* LaCuOS (space group P4/nmm), N on S's site: ML-HSE06 (remark: further charges may be stable) ε(0/+1) − Ev 0.35 eV
* RhSbAs (space group P2_1/c), Zr_As center: ML-r2SCAN with HSE06 band edges (remark: further charges may be stable) ε(-1/0) − Ev 0.13 eV
* HfWNi6 (space group P4/mmm): ML-HSE06 predicted band gap 0.00 eV
* Ge/GaAs0.3125P0.4375Sb0.25 heterojunction on a (001) GaAs substrate: ML-HSE06 + spin-orbit coupling (remark: this method failed a lab check) conduction-band offset (GaAs0.3125P0.4375Sb0.25 minus Ge) 0.26 eV
* non-crystalline La-Si-Al-O-N (cation ratio La:Si:Al = 46:43:11, N/(N+O) = 0.34): ML-HSE06 (remark: a learned potential made the glass) predicted Eg including tail states 4.06 eV
* C2/m NbSb2(20-1) on R-3m RbSmSe2(10-14): ML-r2SCAN+rVV10 (remark: this method failed a lab check) interfacial work of separation 0.48 J/m^2
* non-crystalline Al-Si-Hf-Zr-O-N (cation ratio Al:Si:Hf:Zr = 40:25:21:14, N/(N+O) = 0.2): ML-r2SCAN+rVV10 (remark: a learned potential made the glass) formation energy relative to the pure elements -2.89 eV atom⁻¹
* Sc3TiO (space group Cm), (010) surface: ML-r2SCAN γ_surf 1.46 J/m^2